Machine-learning estimates, not calculations

crystal; method; remark; work of separation [J/m²]
Pm-3m YPd3(110) on I-42d ZnGeAs2(101); ML-estimated r2SCAN+rVV10; this method failed a lab check: work of separation; 2.23
orthorhombic CaH2(100)/orthorhombic Ba2ZnBi2(010) interface; ML-estimated r2SCAN+rVV10; -; 0.59
orthorhombic TiSi(001)/tetragonal Ba2ZrO4(110) interface; ML-estimated r2SCAN+rVV10; this method failed a lab check: work of separation; 1.51
cubic PtP2(110)/orthorhombic LaFeO3(100) interface; ML-estimated r2SCAN+rVV10; -; 1.59